Neural-network predictions for materials that may not exist (not simulated directly)

Q: What does ML-r2SCAN with HSE06's shift give for amorphous Ge16As79Se5 (remark: a learned potential made the glass; this method failed a lab check)?
A: The predicted optical band gap Eg from the Tauc plot is 0.81 eV.

Q: What does ML-r2SCAN with HSE06's shift give for glassy Al0.92Ge0.08O1.362N0.118 (remark: a learned potential made the glass; this method failed a lab check)?
A: The predicted optical band gap Eg from the Tauc plot is 4.81 eV.

Q: What does ML-r2SCAN with HSE06's shift give for amorphous As45Ge11Te44 (remark: a learned potential made the glass; this method failed a lab check)?
A: The predicted optical band gap Eg from the Tauc plot is 0.71 eV.

Task: estimate the ML-r2SCAN with HSE06's shift result for glassy (Al2O3)0.734(La2O3)0.101(SiO2)0.165 (remark: a learned potential made the glass; this method failed a lab check).
Answer: predicted optical band gap Eg from the Tauc plot 6.39 eV

Task: estimate the ML-r2SCAN with HSE06's shift result for glassy (Al2O3)0.82(B2O3)0.18 (remark: a learned potential made the glass; this method failed a lab check).
Answer: predicted optical band gap Eg from the Tauc plot 5.90 eV

Task: estimate the ML-r2SCAN with HSE06's shift result for amorphous Se44Nb12Te44 (remark: a learned potential made the glass; this method failed a lab check).
Answer: predicted optical band gap Eg from the Tauc plot 0.81 eV

Q: What does ML-r2SCAN with HSE06's shift give for glassy (HfO2)0.82(Al2O3)0.124(ZrO2)0.056 (remark: a learned potential made the glass; this method failed a lab check)?
A: The predicted optical band gap Eg from the Tauc plot is 5.50 eV.

Q: What does ML-r2SCAN with HSE06's shift give for glassy (Al2O3)0.408(MgO)0.437(SiO2)0.155 (remark: a learned potential made the glass; this method failed a lab check)?
A: The predicted optical band gap Eg from the Tauc plot is 5.29 eV.